Surrogate-model predictions

When interstitial boron diffusion in GeO2 (P3121) (α-quartz, singly negative) is calculated with ML-predicted DFT-r2SCAN, the migration barrier is 2.19 eV.
We ran surrogate DFT-r2SCAN on Zn migration by the vacancy mechanism in SiC (P63mc) (4H, on Si's site, paired with a vacancy of Si, charge +2) and found that its migration barrier is 4.44 eV.